Compound	Space group	Functional	Intraband plasma frequency [eV]
Au8TaTi3Li3	R-3m, rhombohedral	ML-r²SCAN	3.10